ML estimates for materials that may not exist (not calculations):

ML-r2SCAN+rVV10 predicts that Ni₂Al₂Se₅ (C222₁) has an enthalpy of formation of -0.65 eV per atom.
ML-DFT-r2SCAN gives ScBa₃Au₂ (P6/mmm) an enthalpy of formation of -0.45 eV per atom.
ML-DFT-r2SCAN gives YVCo₃ (P3̄m1) an enthalpy of formation of -0.03 eV per atom.
ML-DFT-r2SCAN predicts that Cu₃HfS₄ (P4̄3m) has an enthalpy of formation of -0.76 eV per atom.
ML-DFT-r2SCAN gives Zr₂AlSi₂ (Immm) an enthalpy of formation of -0.73 eV per atom.
ML-DFT-r2SCAN predicts that PuReO6 (R-3) has an enthalpy of formation of -2.19 eV per atom.
ML-DFT-r2SCAN gives Cs₃ScF₆ (P4/mnc) an enthalpy of formation of -3.57 eV per atom.
ML-DFT-r2SCAN predicts that Ca₃Ru₂Cr₄ (P4̄m2) has an enthalpy of formation of 0.14 eV per atom.